Estimated by a model fitted to DFT

| Compound | Space group | System | Theory | Result |
|---|---|---|---|---|
| tetragonal rutile SnO2 | - | Nb–S defect pair (Nb_Sn–S_O) | ML-estimated HSE06 hybrid DFT | E_bind for neutral defects (> 0 is attractive) -0.02 eV |
| α-quartz SiO2 | P3221 | Ca on Si's site next to a vacancy of Si | estimated HSE06 hybrid DFT | E_bind for Ca_Si^{2-} + V_Si^{0} → (Ca_Si–V_Si)^{2-} (> 0 is attractive) 2.96 eV |
| zinc-blende Si0.5Ge0.5 | - | Sb–Co defect pair (Sb_Ge–Co_i), an ordered alloy | ML-predicted HSE06 hybrid DFT | E_bind for Sb_Ge^{+} + Co_i^{0} + e⁻ → (Sb_Ge–Co_i)^{0} (> 0 is attractive) 0.17 eV |
| C | Fd-3m, No. 227 | Cr–Mn defect pair (Cr_C–Mn_i) | ML-predicted HSE06 hybrid DFT | E_bind for Cr_C^{+} + Mn_i^{+} → (Cr_C–Mn_i)^{2+} (> 0 is attractive) 1.42 eV |
| 3C-SiC | F-43m | Pt on C's site next to Te on Si's site | estimated HSE06 hybrid DFT | E_bind for Pt_C^{0} + Te_Si^{2+} → (Pt_C–Te_Si)^{2+} (> 0 is attractive) 0.7 eV |
| hexagonal La2O3 | - | Sb–Sr defect pair (Sb_La–Sr_La) | estimated HSE06 hybrid DFT | E_bind for Sb_La^{0} + Sr_La^{-} → (Sb_La–Sr_La)^{-} (> 0 is attractive) 0.16 eV |
| ordered Hf0.5Zr0.5O2 | Pc, No. 7 | W–Be defect pair (W_Hf–Be_i), an ordered alloy | surrogate HSE06 hybrid DFT | E_bind for W_Hf^{-} + Be_i^{0} → (W_Hf–Be_i)^{-} (> 0 is attractive) 0.97 eV |
| monoclinic HfO2 | P21/c | As on O's site next to Sn on Hf's site | ML-estimated HSE06 hybrid DFT | E_bind for Fermi level at the host's own trapped hole's level (> 0 is attractive) 0.06 eV |
| ZrSiO4 | I41/amd | Cu on Zr's site next to P on Zr's site | ML-estimated HSE06 hybrid DFT | E_bind for Fermi level at the valence band maximum (> 0 is attractive) 0.23 eV |
| α-quartz GeO2 | - | F–C defect pair (F_O–C_i) | surrogate HSE06 hybrid DFT | E_bind for F_O^{+} + C_i^{0} → (F_O–C_i)^{+} (> 0 is attractive) 1.98 eV |
| zinc-blende AlAs | F-43m | Zr on Al's site next to a vacancy of As | ML-HSE06 hybrid DFT | E_bind for Zr_Al^{-} + V_As^{-} → (Zr_Al–V_As)^{2-} (> 0 is attractive) 1.51 eV |
| zinc-blende CdTe | F-43m | P on Te's site next to Zn on Cd's site | ML-predicted HSE06 hybrid DFT | E_bind for P_Te^{+} + Zn_Cd^{0} → (P_Te–Zn_Cd)^{+} (> 0 is attractive) 0.16 eV |
| beta-Ga2O3 | - | Ga–O defect pair (Ga_i–O_i) | ML-predicted HSE06 hybrid DFT | E_bind for Fermi level in the middle of the gap (> 0 is attractive) 1.2 eV |
| CaF2 | Fm-3m, No. 225 | Se–Mn defect pair (Se_F–Mn_i) | estimated HSE06 hybrid DFT | E_bind for Se_F^{-} + Mn_i^{+} → (Se_F–Mn_i)^{0} (> 0 is attractive) 1.34 eV |
| HfSiO4 | I41/amd | Zn on Si's site next to a vacancy of Si | ML-HSE06 hybrid DFT | E_bind for Zn_Si^{-} + V_Si^{0} → (Zn_Si–V_Si)^{-} (> 0 is attractive) 0.87 eV |
| rhombohedral LaAlO3 | - | P–Re defect pair (P_La–Re_La) | ML-HSE06 hybrid DFT | E_bind for P_La^{2-} + Re_La^{-} → (P_La–Re_La)^{3-} (> 0 is attractive) 1.2 eV |